Learned estimates of DFT results for real and hypothetical materials (not first-principles results):

* Rb3AuO (110) (Pm-3m) deposited on LaScO3 (100) (Pnma): ML-r²SCAN+rVV10 (remark: this method failed a lab check) ideal work of separation 0.7 J m-2
* KBr (100) (Fm-3m) deposited on ZnIn2Te4 (100) (I-4): ML-r²SCAN+rVV10 (remark: this method failed a lab check) ideal work of separation 0.1 J m-2
* R-3m LaCuO2(01-12) on Fm-3m Cu(110), fit 4: ML-r²SCAN+rVV10 (remark: this method failed a lab check) ideal work of separation 1.4 J m-2
* YBO3 (100) (Cmcm) deposited on InTaO4 (010) (P2/c): ML-r²SCAN+rVV10 (remark: this method failed a lab check) ideal work of separation 1.6 J m-2
* Cu3TaSe4 (100) (P-43m) deposited on AlGa3N4 (010) (Cm) [wurtzite (11-20)]: ML-r²SCAN+rVV10 (remark: this method failed a lab check) ideal work of separation 0.9 J m-2
* Fm-3m Cs2PbCl6(111) on Fm-3m SrO(100): ML-r²SCAN+rVV10 (remark: this method failed a lab check) ideal work of separation 0.5 J m-2
* Au (100) (Fm-3m) deposited on W2C (111) (Pbcn): ML-r²SCAN+rVV10 (remark: this method failed a lab check) ideal work of separation 3.5 J m-2
* TiGe2 (010) (Fddd) deposited on CrB4 (001) (Pnnm): ML-r²SCAN+rVV10 (remark: this method failed a lab check) ideal work of separation 3.0 J m-2
* Cmcm TiSi2(001) on P4/nmm LaSF(001): ML-r²SCAN+rVV10 (remark: this method failed a lab check) ideal work of separation 0.8 J m-2
* ZnPtF6 (01-12) (R-3) deposited on InSb (111)A (F-43m): ML-r²SCAN+rVV10 (remark: this method failed a lab check) ideal work of separation 1.0 J m-2
* I41/amd Sn(110) on Fm-3m Ag(100): ML-r²SCAN+rVV10 (remark: this method failed a lab check) ideal work of separation 1.6 J m-2
* NaF (100) (Fm-3m) deposited on Cu (100) (Fm-3m), fit 4: ML-r²SCAN+rVV10 (remark: this method failed a lab check) ideal work of separation 0.5 J m-2
* Pm-3m ScAl3(110) on P-3m1 Sb2Te(0001): ML-r²SCAN+rVV10 (remark: this method failed a lab check) ideal work of separation 1.3 J m-2
* PdSb2 (110) (Pa-3) deposited on BaS3 (100) (P-421m): ML-r²SCAN+rVV10 (remark: this method failed a lab check) ideal work of separation 0.9 J m-2
* NaMgAs (101) (P4/nmm) deposited on Li2O (111) (Fm-3m): ML-r²SCAN+rVV10 (remark: this method failed a lab check) ideal work of separation 0.6 J m-2
* KAuO2 (001) (Pmmm) deposited on YPO4 (100) (I41/amd): ML-r²SCAN+rVV10 (remark: this method failed a lab check) ideal work of separation 0.2 J m-2
* NdHg (110) (Pm-3m) deposited on TiSi (001) (Pnma), fit 2: ML-r²SCAN+rVV10 (remark: this method failed a lab check) ideal work of separation 2.2 J m-2
* R-3m CuRhO2(01-12) on Cmcm KCuO2(010): ML-r²SCAN+rVV10 (remark: this method failed a lab check) ideal work of separation 0.5 J m-2
* Ti5Si3 (10-10) (P63/mcm) deposited on KBr (110) (Fm-3m): ML-r²SCAN+rVV10 (remark: this method failed a lab check) ideal work of separation 0.7 J m-2
* YPt3 (110) (Pm-3m) deposited on CuGaS2 (110) (I-42d): ML-r²SCAN+rVV10 (remark: this method failed a lab check) ideal work of separation 2.2 J m-2
* HfN (100) (Fm-3m) deposited on HfO2 (101) (P42/nmc): ML-r²SCAN+rVV10 (remark: this method failed a lab check) ideal work of separation 2.0 J m-2
* Cu3AsS4 (110) (Pmn21) deposited on ZrH2 (101) (I4/mmm): ML-r²SCAN+rVV10 (remark: this method failed a lab check) ideal work of separation 1.6 J m-2
* P41212 SiO2(100) on P63/mmc Ta4AlC3(0001): ML-r²SCAN+rVV10 (remark: this method failed a lab check) ideal work of separation 3.4 J m-2
* MoP (10-11) (P-6m2) deposited on InF3 (01-12) (R-3c): ML-r²SCAN+rVV10 (remark: this method failed a lab check) ideal work of separation 1.1 J m-2
* LuIr2 (110) (Fd-3m) deposited on WSe2 (0001) (P63/mmc): ML-r²SCAN+rVV10 (remark: this method failed a lab check) ideal work of separation 1.2 J m-2
* Pm-3m SmRh(100) on P21/c MoO2(010): ML-r²SCAN+rVV10 (remark: this method failed a lab check) ideal work of separation 3.0 J m-2
* R-3c Al2O3(0001) on Cmc21 Cs2S3(110): ML-r²SCAN+rVV10 (remark: this method failed a lab check) ideal work of separation 0.7 J m-2
* Hf5Si3 (10-10) (P63/mcm) deposited on ZnWO4 (010) (P2/c): ML-r²SCAN+rVV10 (remark: this method failed a lab check) ideal work of separation 2.7 J m-2
* Nb3B4 (001) (Immm) deposited on NiSi2 (111) (Fm-3m): ML-r²SCAN+rVV10 (remark: this method failed a lab check) ideal work of separation 3.8 J m-2
* WSe2 (0001) (P63/mmc) deposited on HfZrO4 (10-2) (P21) [ferroelectric hafnia (210)], fit 2: ML-r²SCAN+rVV10 (remark: this method failed a lab check) ideal work of separation 0.5 J m-2
* Fm-3m GeTe(111) on Cmc21 Ag2GeS3(100): ML-r²SCAN+rVV10 (remark: this method failed a lab check) ideal work of separation 0.4 J m-2
* NbSe2 (0001) (P63/mmc) deposited on Cu3Sn (001) (Pmmn): ML-r²SCAN+rVV10 (remark: this method failed a lab check) ideal work of separation 0.9 J m-2